Surrogate-model predictions for materials that may not exist:

[ML-r2SCAN+rVV10] 1L α-In2Se3 (tetrahedral In down) contacted by graphite: rigid work of separation = 0.27 J/m²
[ML-r2SCAN+rVV10] 1L PtS2 contacted by NbSe2: rigid work of separation = 0.31 J/m²
[ML-r2SCAN+rVV10] 1L Bi2Se3 contacted by CuZn(110): rigid work of separation = 1.03 J/m²
[ML-r2SCAN+rVV10] 1L arsenene contacted by Pb(110): rigid work of separation = 0.42 J/m²